## Fm-3m Pd(111) on P-3m1 CaMg2As2(0001)
ML-r2SCAN+rVV10 results
remark: this method failed a lab check
work of separation per unit area: 2.10 J/m²

## F-43m GaAs(110)/R-3m Ba3P2O8(0001) stack
ML-r2SCAN+rVV10 results
remark: this method failed a lab check
work of separation per unit area: 0.24 J/m²

## Fd-3m CoAl2O4(100)/Pna21 CdP2(100) stack
ML-r2SCAN+rVV10 results
remark: this method failed a lab check
work of separation per unit area: 1.35 J/m²

## R-3m NaYS2(10-14)/R3m ZrCl2(0001) stack
ML-r2SCAN+rVV10 results
remark: this method failed a lab check
work of separation per unit area: 0.29 J/m²

## P41212 SiO2(101) on P-3m1 ZrS2(0001)
ML-r2SCAN+rVV10 results
remark: this method failed a lab check
work of separation per unit area: 0.90 J/m²

## P212121 GeF2(100)/I-42d AgInS2(101) stack
ML-r2SCAN+rVV10 results
remark: this method failed a lab check
work of separation per unit area: 0.48 J/m²

## P-6m2 GaSe(0001) on F-43m SiC(110)
ML-r2SCAN+rVV10 results
remark: this method failed a lab check
work of separation per unit area: 0.31 J/m²

## Fm-3m Au(100)/R-3m KLaO2(10-14) stack, fit 2
ML-r2SCAN+rVV10 results
remark: this method failed a lab check
work of separation per unit area: 0.86 J/m²

## Fm-3m CdO(100)/Pmmn CrSBr(001) stack
ML-r2SCAN+rVV10 results
remark: this method failed a lab check
work of separation per unit area: 0.35 J/m²

## P42/mnm IrO2(100) on P4mm PbTiO3(100)
ML-r2SCAN+rVV10 results
remark: this method failed a lab check
work of separation per unit area: 1.93 J/m²

## Cmcm HfSi2(001)/Fdd2 Ag2O3(010) stack
ML-r2SCAN+rVV10 results
remark: this method failed a lab check
work of separation per unit area: 6.79 J/m²

## P4/mmm MnPd(001)/Fm-3m LiH(100) stack, fit 2
ML-r2SCAN+rVV10 results
remark: this method failed a lab check
work of separation per unit area: 1.24 J/m²

## Fm-3m HfO2(111)/C2/m Ga2O3(100) stack
ML-r2SCAN+rVV10 results
remark: this method failed a lab check
work of separation per unit area: 1.31 J/m²

## P4/nmm InBi(102) on F-43m BAs(110)
ML-r2SCAN+rVV10 results
remark: this method failed a lab check
work of separation per unit area: 0.91 J/m²

## I4/mmm Li2CN2(101) on I4/mmm Cs2HgO2(001)
ML-r2SCAN+rVV10 results
remark: this method failed a lab check
work of separation per unit area: 0.31 J/m²

## P-6m2 WC(10-10) on R-3c TeO3(10-11)
ML-r2SCAN+rVV10 results
remark: this method failed a lab check
work of separation per unit area: 2.84 J/m²

## P-3m1 Pr2O3(01-11)/P3121 GeO2(10-10) stack
ML-r2SCAN+rVV10 results
remark: this method failed a lab check
work of separation per unit area: 2.40 J/m²

## Fm-3m VH2(111)/I-42d CuAlS2(110) stack, fit 2
ML-r2SCAN+rVV10 results
remark: this method failed a lab check
work of separation per unit area: 0.78 J/m²

## Fm-3m Ag(110)/I-42d CuInSe2(110) stack
ML-r2SCAN+rVV10 results
remark: this method failed a lab check
work of separation per unit area: 1.10 J/m²

## R-3 MgPdF6(0001)/Pm-3m Cu3Au(100) stack
ML-r2SCAN+rVV10 results
remark: this method failed a lab check
work of separation per unit area: 3.24 J/m²

## Fd-3m Ge(111)/C2/c Nb2O5(100) stack
ML-r2SCAN+rVV10 results
remark: this method failed a lab check
work of separation per unit area: 0.91 J/m²

## Fm-3m NaCl(100) on F-43m ScAs(110)
ML-r2SCAN+rVV10 results
remark: this method failed a lab check
work of separation per unit area: 0.41 J/m²

## Pnma Sb2S3(100)/P63/mmc MoTe2(0001) stack
ML-r2SCAN+rVV10 results
remark: this method failed a lab check
work of separation per unit area: 0.26 J/m²

## Pnma PdSi(011)/I4/mmm Ca2ZnN2(001) stack
ML-r2SCAN+rVV10 results
remark: this method failed a lab check
work of separation per unit area: 1.65 J/m²